# Surrogate-model predictions for real and hypothetical materials (not calculations)

cubic Ca₄Al₆O₁₂(SO₄) (I-43m, #217), S vacancy migration, ion charge: 3, path: the easiest
functional: ML-HSE06 on a learned potential's paths
activation barrier for hopping: 2.45 eV

triclinic Ag₂PbP₂O₇ (P-1, #2), O vacancy migration, ion charge: -2, path: the easiest
functional: ML-HSE06 on a learned potential's paths
activation barrier for hopping: 0.50 eV

trirutile LiTaWO₆, diffusion of interstitial Li, ion charge: 3, path: the easiest
functional: ML-r2SCAN on a learned potential's paths
activation barrier for hopping: 0.55 eV

Rb2Pd3S4 (Fmmm), S migration by the interstitial mechanism, path: the easiest
functional: ML-r2SCAN+rVV10 on a learned potential's paths
activation barrier for hopping: 0.64 eV

monoclinic Rb₂K₃OsO₆ (C2/m, #12), O vacancy migration, ion charge: -2, path: the easiest
functional: ML-r2SCAN on a learned potential's paths
activation barrier for hopping: 1.15 eV

hexagonal Nb₅P₆ (P6₃/mcm, #193), P vacancy migration, path: the easiest
functional: ML-r2SCAN on a learned potential's paths
activation barrier for hopping: 2.22 eV

Sc12Te14Se (P-1), Sc migration by the interstitial mechanism, path: the easiest
functional: ML-r2SCAN on a learned potential's paths
activation barrier for hopping: 1.37 eV

cubic Al₄NAs₃ (P-43m, #215), diffusion of interstitial As, path: the easiest
functional: ML-r2SCAN+rVV10 on a learned potential's paths
activation barrier for hopping: 0.84 eV

tetragonal Mg₄Zr₅Zn (P4/mmm, #123), diffusion of interstitial Zr, path: the easiest
functional: ML-r2SCAN on a learned potential's paths
activation barrier for hopping: 0.43 eV

orthorhombic FeTi₃Nb₂O₁₂ (Pmna, #53), Nb vacancy migration, ion charge: 3, path: the easiest
functional: ML-r2SCAN+U on a learned potential's paths
activation barrier for hopping: 2.55 eV

orthorhombic ZrPd₂Ag (Pmmn, #59), Pd vacancy migration, path: the easiest
functional: ML-r2SCAN on a learned potential's paths
activation barrier for hopping: 1.15 eV

As2Se3 (Pnma), Se migration by the vacancy mechanism, charge: -2, path: the easiest
functional: ML-r2SCAN+rVV10 on a learned potential's paths
activation barrier for hopping: 0.60 eV